Estimates, from a fitted model

# ML-estimated lattice part of the thermal conductivity [W/mK]; ML-estimated bulk modulus B [GPa]; ML-estimated enthalpy of formation [eV/atom]; ML-estimated α_L [×10⁻⁶ K⁻¹]
ZnSnSe3 is 2.15, 31.7, -0.57, 11.1
Ta0.0081Nb0.8019CoBi is 3.01, 118, -0.09, 10.6
PtN2Cl is 8.3, 30.4, 0.18, 19.7
SMn2Sb2 is 2.11, 37.4, -0.42, 18.1
Sr0.94Sb9.664Ge2.416Fe4 is 1.42, 89, -0.21, 15.1
CuCdBi2 is 1.33, 49.9, 0.01, 18.8
Sm4Te3S4 (C2/m, No. 12) is 2.92, 55, -1.93, 11.5
Ba0.24Eu0.72Fe4Sb11.94 is 1.55, 86, -0.22, 13.5
Lu0.99Nd0.01NiBi is 4.16, 98, -0.71, 12.0
In2GaP3 is 32.4, 74, -0.40, 5.4
SmGaPt (P-62m, No. 189) is 2.87, 111, -1.05, 12.9
TbMgAg is 2.42, 58, -0.28, 16.2
SiCrO3 (R-3) is 12.9, 137, -2.65, 7.8
BaYbSb is 1.69, 32.4, -1.05, 17.1
YbCd2Bi2 is 1.64, 43.5, -0.39, 16.4
TiCoGa5 is 4.33, 114, -0.38, 14.6
SnSbTe3 is 0.57, 34.8, -0.19, 17.0
GaGeTe3 is 1.37, 35.1, -0.27, 13.7
La0.89Fe1.6Os2.4Sb12.02 (Im-3) is 1.55, 102, -0.23, 10.7
MgTi(GaBi)2 is 1.70, 55, -0.27, 14.8
TaCu2Te2 is 2.11, 52, -0.30, 13.4
Fe3Sb7IrSe4 is 2.24, 81, -0.31, 12.1
YbSnRu is 3.38, 102, -0.55, 12.4
Eu0.089La0.801Fe4Sb12.02 (Im-3, No. 204) is 1.43, 89, -0.22, 13.0